Tm₂AlVCdO₈ (P1), (011) surface plane by ML-DFT (r2SCAN) (remark: 4f levels left out) -> ionization energy 6.52 eV
Tb2Ge2O7 (P21/m), (101) surface by ML-r2SCAN+rVV10 (remark: 4f levels left out) -> ionization energy 7.01 eV
YNbO4 (P-421m), (101) surface by ML-DFT (r2SCAN) -> ionization energy 7.02 eV
post-perovskite CaSnO₃, (130) surface plane by ML-DFT (r2SCAN) -> ionization energy 4.92 eV
MnAlSi (manganese aluminum silicide) (Pnma), (121) surface plane by ML-DFT (r2SCAN) -> ionization energy 4.65 eV
Ag₂GeSeO₂ (Cmc2₁), (100) surface plane by ML-DFT (r2SCAN) -> ionization energy 5.72 eV
BiTaO₄ (bismuth tantalum oxide) (C2/c), (101̄) surface plane by ML-DFT (r2SCAN) -> ionization energy 6.19 eV
MgBe₂Se₃ (magnesium beryllium selenide) (Cmc2₁), (001) surface plane by ML-r2SCAN+rVV10 -> ionization energy 6.56 eV
NaInS₂ (sodium indium sulfide) (I4̄2d), (110) surface plane by ML-DFT (r2SCAN) -> ionization energy 6.04 eV
NaZn₄AsP₂ (R3̄m), (0001) surface plane by ML-DFT (r2SCAN) -> ionization energy 2.31 eV
Ag2LiTaTe4 (P-42m), (100) surface by ML-r2SCAN+rVV10 -> ionization energy 4.36 eV
CeSeBr (P4/nmm), (001) surface plane by ML-DFT (r2SCAN) -> ionization energy 5.19 eV
CsPrSe₂ (cesium praseodymium selenide) (R3̄m), (0001) surface plane by ML-r2SCAN+rVV10 (remark: 4f levels left out) -> ionization energy 1.98 eV
Zr₃O₇ (zirconium oxide) (P2₁/c), (103̄) surface plane by ML-r2SCAN+rVV10 -> ionization energy 6.75 eV
InBiO₃ (indium bismuth oxide) (R3̄c), (101̄4) surface plane by ML-r2SCAN+rVV10 -> ionization energy 5.77 eV
BaSrCeBiO₆ (P1̄), (112) surface plane by ML-r2SCAN+rVV10 -> ionization energy 4.99 eV
SrF₂ (strontium fluoride) (Cmce), (131) surface plane by ML-DFT (r2SCAN) -> ionization energy 7.73 eV
CsAu (Fm-3m), (311) surface by ML-DFT (r2SCAN) -> ionization energy 4.33 eV
Ba₂Ta₂O₇ (barium tantalum oxide) (C2), (001) surface plane by ML-r2SCAN+rVV10 -> ionization energy 5.32 eV
Ni₅Al₂O₈ (nickel aluminum oxide) (Immm), (101) surface plane by ML-DFT (r2SCAN) -> ionization energy 4.69 eV
Bi₄As₂S₃ (P3̄m1), (0001) surface plane by ML-DFT (r2SCAN) -> ionization energy 6.28 eV
CaC₂O₃ (Pnma), (010) surface plane by ML-r2SCAN+rVV10 -> ionization energy 6.26 eV
Mg₂Cd₂ZnTe₅ (magnesium cadmium zinc telluride) (C2), (100) surface plane by ML-r2SCAN+rVV10 -> ionization energy 5.83 eV
Ca₈Zr₂ZnSnN₁₀ (Pc), (230) surface plane by ML-DFT (r2SCAN) -> ionization energy 3.04 eV